Estimates, from a fitted model

Columns: ML-estimated band gap [electronvolts]; ML-estimated incompressibility [GPa]; ML-estimated ε_0; ML-estimated Debye temperature [K]
CaCe2Te4 (I-43d), 1.3 46 20 190
Y₄Ge₃S₆O₆ (#148), 3.4 77 11 340
SrCa2Ta2Cl4O10, 4.5 50 10 280
CaLu₄Cr₂O₁₀, 3.1 170 16 450
SbO2F, 3.6 64 12 400
K₂In₃CuS₆, 2.0 35 9 230
Cs₈ZnTe₃S₂, 2.7 14 7.7 110
Sr4YB3O10 (Cm), 6.0 80 11 430
Ba2Mn0.6V0.4Ag1.86Se2O2, 1.1 63 19 210
Se₀.₀₈As₀.₉₂SnIr, 0.54 140 28 280
Cd₃(SI)₂, 2.6 28 11 150
Ni₀.₉Fe₀.₁O, 3.7 190 13 590
Li2Sn0.4Mn0.6SeO6, 2.5 60 9 440
Cu2Zn0.81Cd0.19SnS4, 1.5 70 11 300
Tb₆Mg(GeSe₇)₂, 1.8 60 16 240
Li0.2Zn0.8Ge1.1Ga0.9N3 (P63mc), 3.1 170 10 580